rhombohedral In-Nb-Ga compound InNb$_{3}$Ga$_{8}$ (space group R3m, rhombohedral) by ML-r2SCAN meta-GGA -> plasma frequency 2.9 eV
I4/mmm KrF2(101) on Fd-3m Si(110), fit 3 by ML-r²SCAN+rVV10 with HSE06 band edges -> valence offset (film less substrate) -2.4 eV